ML-r²SCAN+rVV10 with HSE06 band edges gives I4/mmm OsAl2(101) on Cmc21 SrBi2Ta2O9(100) a valence offset (film less substrate) of 2.9 eV. ML-r²SCAN+rVV10 with HSE06 band edges gives I4/mmm Rb2HgO2(110) on P21212 As2SO6(001) a valence offset (film less substrate) of 1.7 eV. ML-r²SCAN+rVV10 with HSE06 band edges predicts that Fm-3m SrO(100) on P21/c TaON(100) has a valence offset (film less substrate) of 1.6 eV. ML-r²SCAN+rVV10 with HSE06 band edges gives an Ibam Ba2ZnAs2 (110)/Pnma PbCl2 (100) stack, lattice match 2 a valence offset (film less substrate) of 3.3 eV. ML-r²SCAN+rVV10 with HSE06 band edges predicts that a Pm-3m KZnF3 (110)/I-42m Zr3GeO8 (101) stack has a valence offset (film less substrate) of -1.1 eV. ML-r²SCAN+rVV10 with HSE06 band edges gives Fm-3m PrN(100) on Pnma CaSnO3(001) (remark: 4f levels left out) a valence offset (film less substrate) of 3.1 eV. ML-r²SCAN+rVV10 with HSE06 band edges predicts that a Pnnm FeSe2 (010)/Fd-3m Si (111) stack, lattice match 3 has a valence offset (film less substrate) of -0.2 eV. ML-r²SCAN+rVV10 with HSE06 band edges predicts that a P63/mmc InSe (0001)/P63mc ZnO (10-10) stack has a valence offset (film less substrate) of 0.8 eV. ML-r²SCAN+rVV10 with HSE06 band edges predicts that Fm-3m ZrO2(110) on Fm-3m CaS(100) has a valence offset (film less substrate) of -1.6 eV. ML-r²SCAN+rVV10 with HSE06 band edges gives a Pna21 ZnSiN2 (010)/Fd-3m Si (100) stack, lattice match 4 a valence offset (film less substrate) of -2.5 eV. ML-r²SCAN+rVV10 with HSE06 band edges gives an Ia-3 Dy2O3 (110)/P42/mnm SnO2 (110) stack (remark: 4f levels left out) a valence offset (film less substrate) of 0.8 eV. ML-r²SCAN+rVV10 with HSE06 band edges predicts that a Fm-3m ZrO2 (111)/I4/mmm La2O2Te (101) stack has a valence offset (film less substrate) of -4.5 eV. ML-r²SCAN+rVV10 with HSE06 band edges gives a Fm-3m PrN (100)/Pcca BiGaO3 (100) stack, lattice match 2 (remark: 4f levels left out) a valence offset (film less substrate) of 1.8 eV. ML-r²SCAN+rVV10 with HSE06 band edges predicts that a P4/nmm LaOBr (001)/P63/mmc InGaO3 (11-20) stack has a valence offset (film less substrate) of -1.2 eV. ML-r²SCAN+rVV10 with HSE06 band edges predicts that an I4/mmm Ca2ZnN2 (001)/P63/mmc Li3P (0001) stack has a valence offset (film less substrate) of 0.0 eV. ML-r²SCAN+rVV10 with HSE06 band edges predicts that a Fm-3m MnSe (100)/Fd-3m Si (100) stack has a valence offset (film less substrate) of -0.5 eV.